Surrogate-model predictions

| Crystal | Theory | Remark | Work of separation [J/m2] |
|---|---|---|---|
| I4/m Ta4N5(001)/Pm-3m TbZn(100) | ML-estimated r²SCAN+rVV10 | - | 3.25 |
| I41md NbP(001)/R-3m Bi(01-12) | ML-estimated r²SCAN+rVV10 | - | 2.81 |
| Pm-3m ScF3(100)/P4/nmm BiOCl(001) | ML-estimated r²SCAN+rVV10 | - | 0.43 |
| Pnma PdGe(011)/P6/mmm TaB2(0001) | ML-estimated r²SCAN+rVV10 | - | 3.3 |
| I41/amd MoB(001)/Fm-3m SrTe(100) | ML-estimated r²SCAN+rVV10 | this method failed a lab check: work of separation | 0.88 |
| Cmcm ScSi(010) on P-4m2 Ga2AsP(100) [zincblende (110)] | ML-estimated r²SCAN+rVV10 | this method failed a lab check: work of separation | 1.65 |
| Fm-3m PbSe(100)/Imma BaPbO3(001) | ML-estimated r²SCAN+rVV10 | - | 0.96 |
| P63/mmc Ta3AlC2(0001) on Cmc21 Bi2SiO5(110) | ML-estimated r²SCAN+rVV10 | this method failed a lab check: work of separation | 2.63 |